Machine-learning estimates, not calculations

With ML-estimated HSE06 hybrid DFT, we obtain for the (Al_Hf + O_i) complex in ferroelectric orthorhombic hafnium(IV) oxide an E_bind ((Al_Hf–O_i)⁻ formed from Al_Hf⁻ + O_i⁰, energy released on pairing) of 0.65 eV.
Calculations on the (Pt_C + Pt_C) complex in 3C-carborundum (F-43m) with ML-HSE06 hybrid DFT yield an E_bind ((Pt_C–Pt_C)³⁺ formed from Pt_C⁺ + Pt_C²⁺, energy released on pairing) of 0.16 eV.
Calculations on Li on Ga's site next to interstitial Na in beta-Ga2O3 (C2/m) with ML-predicted HSE06 hybrid DFT yield an E_bind (Fermi level at the host's own trapped hole's level, energy released on pairing) of 0.28 eV.
Calculations on C on Al's site next to interstitial C in α-Al2O3 (R-3c) with estimated HSE06 hybrid DFT yield an E_bind ((C_Al–C_i)⁵⁺ formed from C_Al⁺ + C_i⁴⁺, energy released on pairing) of 0.86 eV.